Learned estimates of DFT results for possibly hypothetical materials.

ML-r2SCAN+rVV10 with HSE06 band edges run on ZrTe₃(001) (P2₁/m) on ZnF₂(100) (P4₂/mnm), lattice match 2 (remark: this method failed a lab check) finished: n-SBH = 1.07 eV
ML-DFT-r2SCAN run on Hf3GaC (Cmcm), (001) surface finished: E_surf = 2.24 J/m2
ML-DFT-r2SCAN run on F2 Ni1 S6 (C2/m) finished: ion-clamped dielectric constant = 4.94
ML-HSE06, on the structure from r2SCAN+U run on Cu1 K2 Li1 Mg5 Ni2 O10 (P1) finished: ion-clamped dielectric constant = 3.96
ML-HSE06 + spin-orbit coupling run on Al₀.₆₈₇₅Ga₀.₃₁₂₅As₀.₅Sb₀.₅/InAlP (In fraction 0.6875) interface, (001) orientation, at the in-plane lattice constant of InAs (remark: this method failed a lab check) finished: conduction band discontinuity ΔE_c (positive if higher in the second layer) = -0.31 eV
ML-DFT-HSE06 run on O6 Ru1 Zn4 (R3̄c) finished: ion-clamped dielectric constant = 4.95
ML-DFT-HSE06 run on Cl3 K1 Li2 O6 (P4/nmm), point defect Cl_K (remark: further charges may be stable) finished: (−/0) charge transition level above the VBM = 3.14 eV
ML-DFT-r2SCAN run on a-SiO₂/(Ti,Te)O_x/a-HfO₂ (Ti:Te = 75:25 in the interlayer) (remark: a learned potential made the glass; this method failed a lab check; the HfO2 is largely crystalline) finished: V_th shift = -0.370 V
ML-DFT-r2SCAN run on NiSb₂ deposited on CdS(0001) finished: interfacial energy = 0.70 J/m2
ML-DFT-r2SCAN run on Tb2RuB6 (Pbam), (110) surface finished: E_surf = 2.50 J/m2
ML-r2SCAN+rVV10 run on Bi (R3̄m), dilute Si impurity finished: heat of solution ΔH_sol from the pure element = 1.23 eV
ML-r2SCAN+rVV10 run on amorphous Si₀.₇₈Li₀.₁₄Ca₀.₀₈O₁.₇₁ (remark: a learned potential made the glass) finished: elastic modulus = 65 GPa